Estimated by a model fitted to DFT

Compound  System  Theory  Association energy for E$_{F}$ at the VBM (energy released on pairing) [eV]
low quartz (SiO$_{2}$)  $\mathrm{C_{Si}}$-$\mathrm{Na_{Si}}$ pair  ML-HSE  1.11